Surrogate-model predictions

Q: What does surrogate r2SCAN+rVV10 give for Fm-3m ScB12(100) on Fm-3m LiCl(100) (remark: this method failed a lab check: work of separation)?
A: The W$_{sep}$ is 0.5 J m-2.

Q: What does surrogate r2SCAN+rVV10 give for a TaB(010)/Fe$_{3}$O$_{4}$(110) junction?
A: The W$_{sep}$ is 3.8 J m-2.

Q: What does surrogate r2SCAN+rVV10 give for a Hf(10$\bar{1}$1)/BaTiF$_{6}$(01$\bar{1}$2) junction (remark: this method failed a lab check: work of separation)?
A: The W$_{sep}$ is 1.8 J m-2.

Q: What does surrogate r2SCAN+rVV10 give for a monoclinic BiVO$_{4}$(010)/LuNbO$_{4}$(010) junction?
A: The W$_{sep}$ is 1.6 J m-2.

Task: estimate the surrogate r2SCAN+rVV10 result for a Sr$_{2}$NBr(10$\bar{1}$4)/SiO$_{2}$(100) (P4$_{1}$2$_{1}$2) junction.
Answer: W$_{sep}$ 2.2 J m-2

Task: estimate the surrogate r2SCAN+rVV10 result for a ThIr$_{5}$(0001)/Nb(110) junction.
Answer: W$_{sep}$ 6.1 J m-2

Task: estimate the surrogate r2SCAN+rVV10 result for Pm-3m LiTl(110) on P63mc MoN(10-11).
Answer: W$_{sep}$ 2 J m-2

Task: estimate the surrogate r2SCAN+rVV10 result for Fm-3m Al(111) on Pm-3m TmIn3(111).
Answer: W$_{sep}$ 1.6 J m-2

Q: What does surrogate r2SCAN+rVV10 give for a PtCoO$_{2}$(01$\bar{1}$2)/LiAlGe(110) junction (remark: this method failed a lab check: work of separation)?
A: The W$_{sep}$ is 2.1 J m-2.

Task: estimate the surrogate r2SCAN+rVV10 result for Au(001) deposited on B-terminated CuAl2-structured W$_{2}$B(001) (remark: this method has passed no lab check, and failed one on pairs that react).
Answer: W$_{sep}$ 2.7 J m-2

Q: What does surrogate r2SCAN+rVV10 give for a Mn$_{5}$Ge$_{3}$(10$\bar{1}$0)/Sr$_{3}$SiO(100) junction (remark: this method failed a lab check: work of separation)?
A: The W$_{sep}$ is 1.3 J m-2.

Task: estimate the surrogate r2SCAN+rVV10 result for Y(0001) deposited on rutile-structured IrO$_{2}$(101) (remark: this method has passed no lab check, and failed one on pairs that react).
Answer: W$_{sep}$ 5.8 J m-2